# Neural-network predictions for real and hypothetical materials

At the ML-r²SCAN level, Re$_3$Sr deposited on HfSiO$_4$ (remark: a learned potential made the glass; this method failed a lab check) shows an effective work function of 3.64 eV.
According to ML-r²SCAN, TaPtCu$_4$ (F$\bar{4}$3m) has a formation energy of -0.18 eV per atom.
At the ML-r²SCAN level, the (10$\bar{1}$1) surface plane of In$_2$IrSi$_3$ (P6/mmm) shows a work function of 4.37 eV.
According to ML-r²SCAN, the MoSi$_2$/InGaP$_2$ (110) interface has an interface energy of 1.77 J/m².